Machine-learning estimates, not calculations

Within ML-estimated HSE06, a nearest-neighbor pair of a vacant C site and Ge at a C site in 4H-SiC is found to have a binding energy (positive if they attract) (Ge_C(0) + v_C(-2) → Ge_C–v_C(-2)) of 1.33 eV. Within surrogate HSE06, interstitial Be next to interstitial H in HfZrO4 (space group Pc) (an ordered alloy) is found to have a binding energy (positive if they attract) (Be_i(-2) + H_i(-1) → Be_i–H_i(-3)) of 0.38 eV. Within surrogate HSE06, a complex of interstitial C and the Hf-on-Al substitution at nearest-neighbour separation in theta-Al2O3 is found to have a binding energy (attraction positive) for Hf_Al(+1) + C_i(+2) → Hf_Al–C_i(+3) of -1.09 eV. The Cd_Hf-Y_Hf pair in monoclinic HfO2 was studied in ML-HSE06, where its binding energy (positive if they attract) (Cd_Hf(+1) + Y_Hf(0) → Cd_Hf–Y_Hf(+1)) equals 0.74 eV. F replacing an As atom next to a F atom at an interstitial site in cubic GaAs was studied in estimated HSE06, where its binding energy (positive if they attract) (Fermi level at mid-gap) equals 2.09 eV. The Cr interstitial in the first coordination shell of Ti substituting for Ga in monoclinic Ga2O3 was studied in estimated HSE06, where its binding energy for Ti_Ga(0) + Cr_i(+1) → Ti_Ga–Cr_i(+1) equals 0.18 eV. The C_O-Te_O pair in α-quartz GeO2 was studied in ML-HSE06, where its E_B (neutral) equals 1.38 eV. S occupying one N site and a single Nb atom replacing Ga side by side in wurtzite GaN was studied in surrogate HSE06, where its binding energy of the pair in charge state +2 equals -0.42 eV. The La_O substitutional defect and an empty La lattice site on neighbouring sites in A-type La2O3 was studied in surrogate HSE06, where its binding energy (positive if they attract) (La_O(+5) + v_La(0) → La_O–v_La(+5)) equals 4.11 eV. The nearest-neighbour configuration of the Te-on-Ge substitution and P on the Ge sublattice in germanium was studied in ML-estimated HSE06, where its neutral binding energy equals 0.33 eV. Within estimated HSE06, the P_O substitutional defect with a single Cl interstitial as its nearest neighbour in monoclinic ZrO2 is found to have a binding energy of the pair in charge state +5 of 1.1 eV. A V_O vacancy next to a C_i interstitial in α-quartz SiO2 was studied in ML-HSE06, where its Fermi-level-dependent binding energy at the conduction band's bottom equals 1.4 eV. Within ML-predicted HSE06, a nearest-neighbor pair of an extra, interstitial N atom and a Li_i interstitial in diamond cubic Si (space group Fd-3m) is found to have a charge-conserving binding energy for Li_i(+1) + N_i(0) → Li_i–N_i(+1) of 0.68 eV. Hf substituting for In directly beside Be on the In sublattice in bixbyite In2O3 was studied in estimated HSE06, where its binding energy, neutral complex from neutral partners equals 1.99 eV. W on Al's site next to interstitial Cl in rhombohedral LaAlO3 was studied in estimated HSE06, where its binding energy of the -1 complex equals 0.67 eV. Within ML-estimated HSE06, an extra, interstitial hydrogen atom beside a sulfur atom occupying a nitrogen site in β-Si3N4 is found to have a binding energy associated with S_N(+1) + H_i(-1) → S_N–H_i(0) of 1.5 eV. P on S's site next to interstitial F in 2H-MoS2 was studied in ML-predicted HSE06, where its binding energy (positive if they attract) (Fermi level at the valence band's top) equals 0.16 eV. Mn on Ti's site next to Zn on Sr's site in tetragonal SrTiO3 (space group I4/mcm) was studied in ML-predicted HSE06, where its pair binding energy (Mn_Ti(-1) + Zn_Sr(0) → Mn_Ti–Zn_Sr(-1)) equals 0.11 eV.